Estimated by a model fitted to DFT

- YF3 (space group Pnma), Fe migration by the interstitial mechanism, orthorhombic, charge +1: ML-predicted r2SCAN migration barrier 0.92 eV
- zinc-blende InP, interstitial Mo atom, q = +1: ML-predicted r2SCAN energy barrier for diffusion (excluding formation) 0.98 eV
- Ti (space group P63/mmc), La migration by the vacancy mechanism, hcp, on Ti's site, paired with a vacancy of Ti: ML-r2SCAN kinetic barrier to long-range diffusion 1.03 eV
- zircon, ZrSiO4, mobile interstitial Ge, q = +2: ML-predicted HSE06 migration barrier 0.63 eV
- ZrO2 (space group P42/nmc), -2 state of diffusing C interstitials, tetragonal: estimated r2SCAN hopping barrier for long-range diffusion 1.52 eV
- TiO2 (space group I41/amd), vacancy-mediated nickel diffusion, anatase, on Ti's site, paired with a vacancy of Ti, charge +2: ML-estimated r2SCAN migration barrier 2.53 eV
- Y3Al5O12 (space group Ia-3d), C on interstitial sites in the +4 charge state, garnet: ML-estimated r2SCAN migration energy 1.43 eV
- α-Al2O3, +5 state of Nb(i): ML-estimated r2SCAN rate-limiting migration barrier 4.58 eV
- rutile SnO2, interstitial Pt atoms [+4]: ML-predicted HSE06 energy barrier for diffusion (excluding formation) 1.5 eV
- Si3N4 (space group P63/m), +1 state of mobile interstitial Zn, β-phase: surrogate HSE06 migration barrier 0.13 eV
- Si (space group Fd-3m), carbon hopping via vacancies, diamond-cubic, on Si's site, paired with a vacancy of Si, charge +1: ML-predicted r2SCAN migration barrier 2.66 eV
- BN, interstitial La atoms with charge +3, zinc-blende: ML-estimated r2SCAN diffusion barrier 2.93 eV
- bixbyite scandium oxide, migration of the vanadium interstitial, net charge +5: surrogate HSE06 migration barrier 1.97 eV
- zinc-blende ZnSe, Sr(Zn) diffusing via V(Zn) in the -2 charge state: ML-estimated r2SCAN migration barrier 1.81 eV
- cuprite Cu2O, interstitial S atoms in the -2 charge state: ML-estimated r2SCAN rate-limiting migration barrier 0.4 eV
- diamond, Fe in interstitial configuration carrying total charge +2: ML-estimated HSE06 migration enthalpy 2.22 eV
- Y2O3, diffusing P interstitials, q = +1, bixbyite: ML-predicted r2SCAN migration enthalpy 1.53 eV
- α-quartz SiO2, Y_i, q = +1: estimated r2SCAN migration energy 0.48 eV
- In0.5Ga0.5As, with In and Ga in alternate (001) planes (the real alloy is mostly random), Ni in interstitial configuration in the +2 charge state: ML-predicted r2SCAN long-range migration barrier 0.57 eV
- SiGe (space group F-43m), Cr migration by the interstitial mechanism, ordered zinc-blende, charge +2: ML-estimated HSE06 hopping barrier for long-range diffusion 0.79 eV
- AlAs (space group F-43m), substitutional O on the As sublattice diffusing with a As vacancy [+2], zinc-blende: ML-predicted r2SCAN diffusion barrier 2.43 eV
- zinc-blende CdTe, interstitial Pt [0]: surrogate r2SCAN rate-limiting migration barrier 0.61 eV
- HfSiO4 (space group I41/amd), interstitial C diffusion, zircon-type, charge +2: ML-r2SCAN kinetic barrier to long-range diffusion 1.67 eV
- ZnTe, -1 state of the interstitial H atom, zinc-blende: surrogate r2SCAN kinetic barrier to long-range diffusion 0.86 eV